A fitted model's guesses (not simulated directly):

MgZrO3 (magnesium zirconium trioxide) (R-3), (11-20) surface plane, from the bulk band edges
functional: ML-r²SCAN
IP: 7.58 eV

LaMnInO5(0 1 1) slab (Pbam), from the bulk band edges
functional: ML-HSE06
IP: 6.41 eV